Estimated by a model fitted to DFT

Formula, Functional, Work of interfacial separation [J m⁻²]
NbGe₂(101̄0) grown on SrSn(010), surrogate r2SCAN+rVV10, 1.63